Compound & Symmetry & System & Method & Migration barrier [eV] \\
\hline
W2MnTiCa2O12 & P1, no. 1 & V_O migration, ion charge: -2, path: the easiest & ML-HSE06 on a learned potential's paths & 0.93 \\
HfV4O6 (hafnium vanadium oxide) & C2/m, no. 12 & v_O migration, ion charge: 3, path: the easiest & ML-HSE06 on a learned potential's paths & 1.56 \\
TiGe3O8 & Immm & O migration by the vacancy mechanism, charge: -2, path: the easiest & ML-r2SCAN on a learned potential's paths & 1.42 \\
SnSi2S6 & C2/c, no. 15 & Si_i diffusion, ion charge: 2, path: the easiest & ML-HSE06 on a learned potential's paths & 0.95 \\
hafnium mononitride & Fm-3m, no. 225 & V_N migration, path: the easiest & ML-r2SCAN on a learned potential's paths & 3.29 \\
Sc2Te & P63/mmc & Te migration by the vacancy mechanism, path: the easiest & ML-r2SCAN on a learned potential's paths & 1.96 \\
cadmium germanium phosphide & I-42d, no. 122 & Cd_i diffusion, ion charge: 2, path: the easiest & ML-r2SCAN on a learned potential's paths & 0.22 \\
MgCdTe2 & P-4m2 & Cd migration by the interstitial mechanism, charge: 2, path: the easiest & ML-r2SCAN+rVV10 on a learned potential's paths & 0.44 \\
CaLa2O4 (calcium lanthanum oxide) & Pnma, no. 62 & O_i diffusion, ion charge: -2, path: the easiest & ML-HSE06 on a learned potential's paths & 0.85 \\
SrGa2TiN4 (strontium gallium titanium nitride) & I-42m, no. 121 & V_N migration, ion charge: -3, path: the easiest & ML-HSE06 on a learned potential's paths & 1.17 \\
ScTaO4 & P2/c & O migration by the vacancy mechanism, charge: -2, path: the easiest & ML-r2SCAN on a learned potential's paths & 1.19 \\
La4Te3 & R-3m & La migration by the vacancy mechanism, path: the easiest & ML-r2SCAN+rVV10 on a learned potential's paths & 1.29 \\